ML estimates for possibly hypothetical materials (not simulated directly).

Task: estimate the ML-HSE06 result for BaFe$_{8}$O$_{24}$Sr$_{11}$ in #12.
Answer: optical dielectric constant 4.02

Q: What does ML-r2SCAN and r2SCAN+rVV10 give for AsF$_{10}$HPb$_{2}$ in #2?
A: The optical dielectric constant is 2.68.

Task: estimate the ML-r2SCAN and r2SCAN+rVV10 result for Ag2GeTeS2 in Imm2.
Answer: optical dielectric constant 9.3

Task: estimate the ML-r2SCAN+rVV10 and HSE06 result for C$_{2}$N$_{2}$S$_{2}$Zn in #12.
Answer: optical dielectric constant 3.63

Q: What does ML-HSE06 give for Sr2ScF7 in P21/c?
A: The optical dielectric constant is 2.27.

Q: What does ML-r2SCAN give for AlCuLa$_{3}$O$_{8}$Zn in #38?
A: The optical dielectric constant is 4.94.

Task: estimate the ML-r2SCAN result for C$_{8}$H$_{20}$N$_{10}$Ni in #14.
Answer: ε$_{∞}$ (r2SCAN) 2.70

Task: estimate the ML-r2SCAN result for Al$_{2}$As$_{3}$Ga$_{3}$Te$_{3}$ in #25.
Answer: ε$_{∞}$ (r2SCAN) 9.5

Task: estimate the ML-HSE06 result for Ag$_{2}$F$_{7}$InSr in #74.
Answer: optical dielectric constant 2.33

Task: estimate the ML-HSE06 result for GaO$_{3}$Sc in #194.
Answer: optical dielectric constant 3.88

Q: What does ML-r2SCAN give for NbS$_{8}$Sb$_{2}$ in #118?
A: The optical dielectric constant is 6.28.

Q: What does ML-HSE06 give for As$_{3}$H$_{8}$Rb in #11?
A: The optical dielectric constant is 3.29.

Q: What does ML-HSE06 give for Al$_{2}$O$_{5}$Si in #141?
A: The optical dielectric constant is 2.80.

Q: What does ML-HSE06 give for CuPaS$_{3}$Tl in #63?
A: The optical dielectric constant is 6.49.

Task: estimate the ML-HSE06 result for CaMn$_{2}$O$_{14}$P$_{4}$ in #1.
Answer: optical dielectric constant 2.97

Task: estimate the ML-r2SCAN result for Al$_{3}$As$_{2}$CuSe$_{2}$ in #115.
Answer: optical dielectric constant 7.63

Q: What does ML-HSE06 give for AlBa$_{2}$NbO$_{6}$ in #26?
A: The optical dielectric constant is 4.13.

Q: What does ML-r2SCAN give for Ba2La4Mg3ZnO12 in P-1?
A: The optical dielectric constant is 4.26.

Task: estimate the ML-HSE06 result for CaO$_{9}$Ra$_{3}$Sb$_{2}$ in #2.
Answer: optical dielectric constant 3.64

Q: What does ML-r2SCAN give for O$_{8}$PbSn$_{3}$ in #71?
A: The optical dielectric constant is 4.64.

Task: estimate the ML-HSE06 result for BO$_{4}$V in #141.
Answer: optical dielectric constant 6.32

Task: estimate the ML-HSE06 result for BaBiCaLaO$_{6}$ in #134.
Answer: optical dielectric constant 4.04

Task: estimate the ML-r2SCAN result for CdP$_{2}$Zn$_{2}$ in #164.
Answer: optical dielectric constant 13.3

Task: estimate the ML-r2SCAN result for zirconolite-2M (CaO$_{7}$Ti$_{2}$Zr).
Answer: optical dielectric constant 4.40

Q: What does ML-r2SCAN give for Al$_{3}$Pt$_{5}$Rb$_{4}$Te$_{4}$V$_{3}$ in #5?
A: The optical dielectric constant is 12.4.

Task: estimate the ML-r2SCAN result for C$_{5}$H$_{12}$Cl$_{2}$N$_{4}$OZn in #2.
Answer: ε$_{∞}$ (r2SCAN) 2.55

Task: estimate the ML-HSE06 result for BaHoNi$_{3}$O$_{8}$ in #91.
Answer: optical dielectric constant 5.47

Task: estimate the ML-r2SCAN result for SrWO3F2 in P21.
Answer: optical dielectric constant 3.04

Task: estimate the ML-HSE06 result for AgCNO in #5.
Answer: optical dielectric constant 3.27

Q: What does ML-HSE06 give for Cs$_{4}$KO$_{7}$Ti$_{2}$Tl in #4?
A: The optical dielectric constant is 3.10.

Task: estimate the ML-r2SCAN result for Ba$_{3}$MgO$_{9}$Ta$_{2}$ in #164.
Answer: ε$_{∞}$ (r2SCAN) 4.23

Task: estimate the ML-r2SCAN result for C$_{11}$H$_{9}$ClN$_{2}$O$_{4}$ in #2.
Answer: optical dielectric constant 3.10